Properties predicted by machine learning for materials that may not exist (not first-principles results)

According to ML-r²SCAN, WSn<sub>7</sub>CuSc<sub>28</sub>Na<sub>7</sub>O<sub>3</sub> (R3m, #160) has a Drude plasma frequency of 1.10 eV.
According to ML-r2SCAN+rVV10 with HSE06 band edges, 1L WSSe (Se side down) in contact with VN(100) (remark: this method failed a lab check) has a Schottky barrier Φ<sub>n</sub> of 0.57 eV.
According to ML-HSE, InMg<sub>2</sub>CaSrLiN<sub>4</sub> (P2/m, #10) has a predicted energy band gap of 2.53 eV.
At the ML-r2SCAN+rVV10 with HSE06 band edges level, a missing bismuth atom in Bi<sub>2</sub>PbS<sub>4</sub> (P-6, #174) (at the allowed chemical potentials that minimize its formation energy) (remark: further charges may be stable) shows a defect formation energy with E<sub>F</sub> halfway between the VBM and CBM of 1.01 eV.
At the ML-r2SCAN+rVV10 with HSE06 band edges level, 1L h-BN in contact with ZrSiSe (remark: this method failed a lab check) shows a Schottky barrier Φ<sub>n</sub> of 3.78 eV.
At the ML model of a dielectric-dependent hybrid + SOC level, the β-La<sub>2</sub>O<sub>3</sub>–β-(Al<sub>x</sub>Ga<sub>1−x</sub>)<sub>2</sub>O<sub>3</sub> (x = 0.25) heterointerface grown on β-Al<sub>0.5</sub>Ga<sub>1.5</sub>O<sub>3</sub>(010) (remark: this method failed a lab check) shows a conduction-band offset (β-Al<sub>0.5</sub>Ga<sub>1.5</sub>O<sub>3</sub> minus β-La<sub>2</sub>O<sub>3</sub>) of -0.81 eV.
At the ML-r2SCAN+rVV10 level, Al2(C3H2O6)3·6H2O (R32) shows a compression modulus of 32.0 GPa.
At the ML-HSE06 on a learned potential's paths level, phosphorus vacancy migration in GaP<sub>7</sub>N<sub>8</sub> (Cm, #8) (ion charge: 3, path: the easiest) shows a migration energy barrier of 1.74 eV.
At the ML-HSE level, Rb<sub>6</sub>SeI<sub>4</sub> (R-3c, #167) shows a predicted energy band gap of 2.76 eV.
According to ML-GGA-PBEsol, ZnZr<sub>16</sub>Ca<sub>3</sub>N<sub>12</sub> (P2/c, #13) has a compression modulus of 151 GPa.
According to ML-r²SCAN, the (231) surface of Al4Ge (I4/m) has a γ<sub>surf</sub> of 0.78 J m-2.
According to ML-DD-RSH-CAM, As on O's site in C2H7BaO8P (P21/c) (remark: further charges may be stable) has a (-/0) level relative to the valence band maximum of 5.67 eV.
According to ML-r2SCAN+U, CdLi<sub>3</sub>SbO<sub>5</sub> (P-1, #2) has a formation energy per atom of -1.90 eV per atom.
At the ML-r²SCAN level, non-crystalline silicon aluminum titanium oxynitride (Si<sub>0.82</sub>Al<sub>0.15</sub>Ti<sub>0.03</sub>O<sub>1.676</sub>N<sub>0.166</sub>) (remark: a learned potential made the glass) shows a per-atom formation energy of -2.74 eV per atom.
According to ML-r²SCAN, MgBe2Zn4Cd2S9 (P2) (temperature: 300) has an isotopically pure average lattice thermal conductivity at room temperature (r2SCAN, BTE) of 9.0 W m⁻¹ K⁻¹.
According to ML-r²SCAN, non-crystalline N<sub>0.52</sub>Zr<sub>0.32</sub>H<sub>0.16</sub> (2.864 g/cm3) (remark: a learned potential made the glass) has a static relative permittivity of 21.1.
At the ML-r²SCAN level, the (100) face of Zn<sub>12</sub>K<sub>2</sub>Se<sub>11</sub>S<sub>3</sub> (Pca2<sub>1</sub>, #29) shows a γ<sub>surf</sub> of 0.36 J m-2.
According to an ML model of the study of adsorption in HSE06 (starting from r2SCAN's structures), the (10-14) surface of Ir8Al8Cl (R3c) has an energy of hydrogen adsorption with the Heyd–Scuseria–Ernzerhof (HSE06) functional of -0.89 eV.
At the ML-r2SCAN with HSE06's shift level, amorphous B68Hf32 oxide (remark: a learned potential made the glass; this method failed a lab check) shows a predicted Tauc-plot optical bandgap of 6.26 eV.
According to ML-r2SCAN+rVV10, Rb<sub>2</sub>CeCaCl<sub>8</sub> (P2/m, #10) has a hole effective mass of 7.2 mₑ.
At the ML-r²SCAN level, MgCr2O7 (P21) shows a high-frequency dielectric constant of 3.00.
According to ML-HSE, Zn vacancy in Zn4Sn2Ge3S9 (P21212) (remark: further charges may be stable) has a (-/0) level relative to the valence band maximum of 0.25 eV.
According to ML-r2SCAN+U, BaLaLuTiO6 (Pc) (remark: without LO-TO splitting) has a highest optical phonon frequency at Γ of 741 cm-1.
According to ML-r2SCAN+rVV10, the (010) face of GaHgCa<sub>2</sub> (Cmcm, #63) has a γ<sub>surf</sub> of 0.69 J m-2.